Estimated by a model fitted to DFT

R3m ZrCl₂(0001) grown on Pm3̄m RbCaF₃(110) was studied in ML-r2SCAN+rVV10, where its work of separation W_sep equals 0.19 J m-2.

Within ML-r2SCAN+rVV10, I4̄2d CuInTe₂(110) grown on R3̄m RbTbSe₂(101̄4) is found to have a work of separation W_sep of 0.43 J m-2.

F4̄3m Li₂AgSb(100) grown on P4₂/mnm SnO₂(110) was studied in ML-r2SCAN+rVV10, where its work of separation W_sep equals 1.59 J m-2.

Fm-3m PbSe(110) on I4/mcm Ba3SiO5(112) was studied in ML-r2SCAN+rVV10, where its work of separation W_sep equals 0.73 J m-2.

Pnnm RuSb2(010) on P-3m1 CaMg2Sb2(0001) was studied in ML-r2SCAN+rVV10, where its work of separation W_sep equals 0.63 J m-2.

Fm3̄m Rh(111) grown on Fm3̄m BaS(100) was studied in ML-r2SCAN+rVV10 (remark: this method failed a lab check: work of separation), where its work of separation W_sep equals 1.38 J m-2.

Within ML-r2SCAN+rVV10, I4/mmm Ba₂ZrO₄(001) grown on I4mm Pb₂ZrTiO₆(110) [perovskite (100)] is found to have a work of separation W_sep of 2.69 J m-2.

Within ML-r2SCAN+rVV10, Fd3̄m MgAl₂O₄(111) grown on P3̄m1 MgAl₂C₂(0001) is found to have a work of separation W_sep of 2.02 J m-2.

P6̄2m Pd₂Si(101̄0) grown on P4₁2₁2 Ti₅Si₄(001) was studied in ML-r2SCAN+rVV10, where its work of separation W_sep equals 3.87 J m-2.

Within ML-r2SCAN+rVV10, R3̄m Bi(011̄5) grown on Cmce Ga(100) is found to have a work of separation W_sep of 0.78 J m-2.

Within ML-r2SCAN+rVV10, Fm3̄m Al(100) grown on Cmcm BaPd(010) is found to have a work of separation W_sep of 1.29 J m-2.

Within ML-r2SCAN+rVV10, P6₃mc GaN(0001)A grown on Pbcn AlTaO₄(010) is found to have a work of separation W_sep of 1.44 J m-2.

Fm3̄m K₂Se(110) grown on P3̄m1 Er₂O₂Se(011̄1) was studied in ML-r2SCAN+rVV10, where its work of separation W_sep equals 0.45 J m-2.

Within ML-r2SCAN+rVV10, P21/c Co2Al9(001) on Cmcm BaZnOS(010) (remark: this method failed a lab check: work of separation) is found to have a work of separation W_sep of 0.83 J m-2.

Within ML-r2SCAN+rVV10, P6₃/mmc Zr(101̄1) grown on P4/mmm PdHg(101) is found to have a work of separation W_sep of 3.15 J m-2.

Within ML-r2SCAN+rVV10, Im3̄m Mo(110) grown on Im3̄m Na(100) is found to have a work of separation W_sep of 1.34 J m-2.

Within ML-r2SCAN+rVV10, I4/mmm MoSi₂(101) grown on I4/mcm Ni₂B(211) is found to have a work of separation W_sep of 4.18 J m-2.

P4/mmm FeNi(101) grown on Pm3̄n Mo₃Ge(100) was studied in ML-r2SCAN+rVV10, where its work of separation W_sep equals 4.14 J m-2.

P6₃/mmc ZrNi₃(0001) grown on Im3̄m W(111) was studied in ML-r2SCAN+rVV10, where its work of separation W_sep equals 4.35 J m-2.

Within ML-r2SCAN+rVV10, Mg(0001) on a rock salt-structured KBr(110) substrate (remark: this method failed a lab check: a work of adhesion's change between two substrates) is found to have a work of separation W_sep of 0.26 J m-2.

Within ML-r2SCAN+rVV10, I4/mcm Pt3Ge(101) on P63/mmc TiSe(10-10) is found to have a work of separation W_sep of 2 J m-2.

Fm-3m Ir(100) on Pmn21 Te2SO7(010) was studied in ML-r2SCAN+rVV10 (remark: this method failed a lab check: work of separation), where its work of separation W_sep equals 0.58 J m-2.

Within ML-r2SCAN+rVV10, Pm-3m ScAl3(100) on P63/mmc Zr(0001) is found to have a work of separation W_sep of 3.69 J m-2.

P6/mmm LaZn5(0001) on C2/m NbSb2(10-1) was studied in ML-r2SCAN+rVV10, where its work of separation W_sep equals 1.75 J m-2.